Values estimated by a neural network for real and hypothetical materials.

Q: What does ML-r2SCAN give for trigonal NaTb3Zr5Se11 (sodium terbium zirconium selenide) in P-3m1?
A: The ħω_p (max) is 3.41 eV.

Q: What does ML-r2SCAN give for tetragonal VCo12As3 (vanadium cobalt arsenide) in P4/mmm?
A: The ħω_p (max) is 3.62 eV.

Q: What does ML-r2SCAN give for Y2SnB2 in Immm?
A: The ħω_p (max) is 5.00 eV.

Q: What does ML-r2SCAN give for trigonal Mg3Rh8Ag intermetallic in P3m1?
A: The ħω_p (max) is 5.30 eV.

Q: What does ML-r2SCAN give for rhombohedral Sc10Al11FePt3 intermetallic in R-3m?
A: The ħω_p (max) is 2.33 eV.

Task: estimate the ML-r²SCAN+rVV10 result for monoclinic TaGaAg5Te10Ru2 in C2/m.
Answer: ħω_p (max) 2.09 eV

Task: estimate the ML-r2SCAN result for Zr6VRh5 in Immm.
Answer: ħω_p (max) 3.65 eV

Q: What does ML-r2SCAN give for tetragonal Ni2CuAuIr intermetallic in P4/mmm?
A: The ħω_p (max) is 4.82 eV.

Q: What does ML-r2SCAN give for orthorhombic ZrRh3Ga2 intermetallic in Cmmm?
A: The ħω_p (max) is 5.45 eV.

Task: estimate the ML-r2SCAN result for rhombohedral SrK(BO3)2 in R-3.
Answer: ħω_p (max) 0.86 eV

Task: estimate the ML-r2SCAN result for monoclinic Y2Ag3Au intermetallic in Cm.
Answer: ħω_p (max) 4.41 eV

Task: estimate the ML-r2SCAN result for tetragonal ZrNi2Ge2 (zirconium nickel germanide) in I4/mmm.
Answer: ħω_p (max) 5.72 eV

Q: What does ML-r²SCAN+rVV10 give for SnN in Pmmm?
A: The ħω_p (max) is 6.99 eV.

Q: What does ML-r2SCAN give for hexagonal Y3Pt2AgIn3 intermetallic in P-62m?
A: The ħω_p (max) is 5.47 eV.

Task: estimate the ML-r2SCAN result for La8Mo3Rh3Au2 in Pmmn.
Answer: ħω_p (max) 2.53 eV

Task: estimate the ML-r²SCAN+rVV10 result for monoclinic Tc2TePdSe4S4 in C2/m.
Answer: ħω_p (max) 1.49 eV